Al₃Pt₄Sn₄ in Immm, no. 71 by ML-r²SCAN → reflectivity (633 nm) 59.6 %
CaYCuZr in Amm2, no. 38 by ML-r²SCAN → reflectivity (633 nm) 58.5 %
ordered In₁.₅Ga₁.₅Sn₄ in Immm, no. 71 by ML-r²SCAN → reflectivity (633 nm) 83.4 %
Sr₈Au₂In in C2/m, no. 12 by ML-r²SCAN → reflectivity (633 nm) 61.4 %
Nb₂IrB₂ in P4/mbm, no. 127 by ML-r²SCAN → reflectivity (633 nm) 52.8 %
BrSc₄Al₅ in P4/mmm, no. 123 by ML-r²SCAN → reflectivity (633 nm) 56.4 %
ordered Ga₀.₇₅Al₀.₂₅ in P4/mmm, no. 123 by ML-r²SCAN → reflectivity (633 nm) 92.5 %
Li8Hf3Nb3HgMo42 in Cmmm by ML-r²SCAN → reflectivity (633 nm) 60.8 %
Tb₂AuZn₃ in P4/mmm, no. 123 by ML-r²SCAN → reflectivity (633 nm) 57.7 %
Re₂Fe₉Sb in P4/mmm, no. 123 by ML-r²SCAN → reflectivity (633 nm) 60.1 %
Y₆Zr₄Co₃Ir in Pmma, no. 51 by ML-r²SCAN → reflectivity (633 nm) 53.5 %
Sc₂HfNiCu₂In₃ in Amm2, no. 38 by ML-r²SCAN → reflectivity (633 nm) 55.0 %
Sc₂Zr₂Ag in I4/mmm, no. 139 by ML-r²SCAN → reflectivity (633 nm) 59.8 %
Eu₃Sc₃Ga₂NiPt₂ in I4/mmm, no. 139 by ML-r²SCAN → reflectivity (633 nm) 50.5 %
Bi₂Pd₂Al in Immm, no. 71 by ML-r²SCAN → reflectivity (633 nm) 63.5 %
ordered CoGa₀.₂₅In₀.₇₅ in Pmmm, no. 47 by ML-r²SCAN → reflectivity (633 nm) 50.1 %